* BaMgW2Al (I-4m2, #119): ML-r2SCAN K/G 2.00
* LaY2ZrS4 (P2/m, #10): ML-r2SCAN shear sound velocity 3.04 km/s